# Estimates from a network trained on simulations for possibly hypothetical materials (not simulated directly)

Compound  Symmetry  System  Method  Result
tetragonal Cu2HfO4  P4322  -  ML-r2SCAN  mean κ_lat at 300 K with no phonon–isotope scattering (r2SCAN phonon BTE) 6.6 W/(m·K)
Lu2MnS4 thiospinel  -  temp. 300 K  ML-r2SCAN  monoisotopic lattice thermal conductivity 7.6 W/(m·K)
cubic Na3Sm3Te2O12  Ia-3d  -  ML-r2SCAN  mean κ_lat at 300 K with no phonon–isotope scattering (r2SCAN phonon BTE) 3.19 W/(m·K)
orthorhombic Mg10Ge3C2O20  Ama2  -  ML-r2SCAN  mean κ_lat at 300 K with no phonon–isotope scattering (r2SCAN phonon BTE) 6.1 W/(m·K)
cubic magnesium iodate  Pa-3  temp. 300 K  ML-r2SCAN  monoisotopic lattice thermal conductivity 2.07 W/(m·K)
tetragonal SrB8PbSe14  I-42d  -  ML-r2SCAN  mean κ_lat at 300 K with no phonon–isotope scattering (r2SCAN phonon BTE) 0.82 W/(m·K)
orthorhombic ordered MgSb0.5As0.5  Pca21  temperature: 300  ML-r²SCAN+rVV10  mean κ_lat at 300 K with no phonon–isotope scattering (r2SCAN phonon BTE) 2.22 W/(m·K)
orthorhombic BaSnSi2O6  Cmcm  temp. 300 K  ML-r2SCAN  monoisotopic lattice thermal conductivity 3.4 W/(m·K)
orthorhombic BaLaGdO4  P212121  temp. 300 K  ML-r2SCAN  monoisotopic lattice thermal conductivity 2.13 W/(m·K)
monoclinic CrHgW3O9  P21/c  temp. 300 K  ML-r²SCAN+U  monoisotopic lattice thermal conductivity 4.5 W/(m·K)
orthorhombic Na2SiAs2  Ibam  temperature: 300  ML-r2SCAN  mean κ_lat at 300 K with no phonon–isotope scattering (r2SCAN phonon BTE) 1.42 W/(m·K)
BaHo2ZnO5  Pnma  at 300 K  ML-r2SCAN  monoisotopic lattice thermal conductivity 3.7 W/(m·K)
CaHg2O2  Cmc21  temperature: 300  ML-r2SCAN  mean κ_lat at 300 K with no phonon–isotope scattering (r2SCAN phonon BTE) 2.13 W/(m·K)
cubic K2PaTaO6  Fm-3m  temperature: 300  ML-r2SCAN  mean κ_lat at 300 K with no phonon–isotope scattering (r2SCAN phonon BTE) 6.2 W/(m·K)
tetragonal Rb2MgSnTe4  I-42m  -  ML-r²SCAN+rVV10  mean κ_lat at 300 K with no phonon–isotope scattering (r2SCAN phonon BTE) 1.22 W/(m·K)
tetragonal lithium tetrafluoroaluminate  I41/a  temp. 300 K  ML-r2SCAN  monoisotopic lattice thermal conductivity 4.5 W/(m·K)
tetragonal Mg12IBr2N6Cl3  I-42m  -  ML-r2SCAN  mean κ_lat at 300 K with no phonon–isotope scattering (r2SCAN phonon BTE) 3.6 W/(m·K)
orthorhombic BaO3  Aea2  -  ML-r2SCAN  mean κ_lat at 300 K with no phonon–isotope scattering (r2SCAN phonon BTE) 1.87 W/(m·K)
tetragonal MgFe2Ge9P10  I-42d  -  ML-r2SCAN  mean κ_lat at 300 K with no phonon–isotope scattering (r2SCAN phonon BTE) 17.7 W/(m·K)
Gd2WS5  Pnma  at 300 K  ML-r2SCAN  monoisotopic lattice thermal conductivity 3.24 W/(m·K)
trigonal Rb2CeN2  P-3m1  temp. 300 K  ML-r2SCAN  monoisotopic lattice thermal conductivity 3.11 W/(m·K)
monoclinic Ca2HfTiN4  P2/m  temp. 300 K  ML-r2SCAN  monoisotopic lattice thermal conductivity 5.6 W/(m·K)
InCuAuO4  I41/a  at 300 K  ML-r2SCAN  monoisotopic lattice thermal conductivity 7.9 W/(m·K)
monoclinic K2Sr3Ti4Si3O18  P2/m  -  ML-r2SCAN  mean κ_lat at 300 K with no phonon–isotope scattering (r2SCAN phonon BTE) 2.82 W/(m·K)
monoclinic iron diselenide  P21/c  temperature: 300  ML-r²SCAN+rVV10  mean κ_lat at 300 K with no phonon–isotope scattering (r2SCAN phonon BTE) 26.5 W/(m·K)
trigonal Ca3Mg15As8P4  P-3m1  temp. 300 K  ML-r²SCAN+rVV10  monoisotopic lattice thermal conductivity 2.14 W/(m·K)
tetragonal MgCd2Te3  P42/mnm  temperature: 300  ML-r²SCAN+rVV10  mean κ_lat at 300 K with no phonon–isotope scattering (r2SCAN phonon BTE) 2.55 W/(m·K)
Mn4Zn12Te5As2Se5N2  P42/nmc  temperature: 300  ML-r²SCAN+rVV10  mean κ_lat at 300 K with no phonon–isotope scattering (r2SCAN phonon BTE) 5.5 W/(m·K)
triclinic MgZnCd2TeSe2S  P1  temp. 300 K  ML-r²SCAN+rVV10  monoisotopic lattice thermal conductivity 4.3 W/(m·K)
GaIn2N3  P63mc  temperature: 300  ML-r2SCAN  mean κ_lat at 300 K with no phonon–isotope scattering (r2SCAN phonon BTE) 71 W/(m·K)
MgNiCo2O6  P-1  -  ML-r2SCAN  mean κ_lat at 300 K with no phonon–isotope scattering (r2SCAN phonon BTE) 24.9 W/(m·K)
triclinic BaZn2SnHgSe6S4  P1  -  ML-r2SCAN  mean κ_lat at 300 K with no phonon–isotope scattering (r2SCAN phonon BTE) 0.54 W/(m·K)